Surrogate-model predictions

formula & space group & system & method & remark & result \\
\hline
4H-SiC & - & lithium-oxygen pair (Li$_{i}$–O$_{i}$) & estimated HSE06 & shallow levels aren't counted & transition level above valence band (+1/-1) 2.14 eV \\
In2O3 & Ia-3 & Hf migration by the interstitial mechanism, bixbyite, charge +2 & ML-estimated r²SCAN & - & migration barrier 1.96 eV \\
alpha-Al$_2$O$_3$ & - & scandium-oxygen pair (Sc$_{Al}$–O$_{i}$) & ML-estimated HSE06 & - & binding energy (positive if they attract) (between neutral defects) 0.6 eV \\
alpha-quartz SiO$_2$ & P3$_2$21 & carbon-calcium pair (C$_{O}$–Ca$_{Si}$) & surrogate HSE06 & shallow levels aren't counted & transition level above valence band (0/-1) 4.6 eV \\
monoclinic ZrO$_2$ & - & iron-gallium pair (Fe$_{Zr}$–Ga$_{Zr}$) & estimated HSE06 & - & binding energy (positive if they attract) (Fe_Zr(-1) + Ga_Zr(-1) → Fe_Zr–Ga_Zr(-2)) -0.06 eV \\
β-Ga$_2$O$_3$ & C2/m & aluminum diffusing interstitially, +1 charge state & surrogate r²SCAN & - & migration barrier 1.02 eV \\
monoclinic HfO$_2$ & - & lithium-nitrogen pair (Li$_{i}$–N$_{i}$) & surrogate HSE06 & - & binding energy (positive if they attract) (between neutral defects) 3.49 eV \\
wurtzite GaN & - & carbon-fluorine pair (C$_{N}$–F$_{i}$) & surrogate HSE06 & - & binding energy (positive if they attract) (Fermi level at the valence band's top) 3.24 eV \\
β-Si3N4 & P63/m & Ga on Si's site next to Na on Si's site & estimated HSE06 & - & binding energy (positive if they attract) (Ga_Si(-1) + Na_Si(-2) → Ga_Si–Na_Si(-3)) -0.84 eV \\
indium gallium zinc oxide InGaZnO$_4$ & P2/m & phosphorus-sulfur pair (P$_{O}$–S$_{O}$), an ordered alloy & ML-estimated HSE06 & - & binding energy (positive if they attract) (P_O(-1) + S_O(0) → P_O–S_O(-1)) 0.17 eV \\
c-Si & - & cobalt-chromium pair (Co$_{i}$–Cr$_{i}$) & estimated HSE06 & - & binding energy (positive if they attract) (between neutral defects) 0.58 eV \\
zinc-blende SiGe & F-43m & bismuth-oxygen pair (Bi$_{Ge}$–O$_{i}$), an ordered alloy & estimated HSE06 & - & binding energy (positive if they attract) (Fermi level at the valence band's top) 0.03 eV \\
C-type Y$_2$O$_3$ & - & chlorine-phosphorus pair (Cl$_{O}$–P$_{Y}$) & ML-HSE06 & - & binding energy (positive if they attract) (Cl_O(+1) + P_Y(0) → Cl_O–P_Y(+1)) 1.22 eV \\
2H-WSe2 & P63/mmc & I on Se's site next to N on Se's site & surrogate HSE06 & - & binding energy (positive if they attract) (between neutral defects) 1.65 eV \\
rock-salt MgO & Fm-3m & chlorine diffusing interstitially, -1 charge state & ML-HSE06 & - & migration barrier 1.03 eV \\
GaSb & F-43m & Sr migration by the vacancy mechanism, zinc-blende, on Ga's site, paired with a vacancy of Ga, charge +2 & ML-r²SCAN & - & migration barrier 1.98 eV \\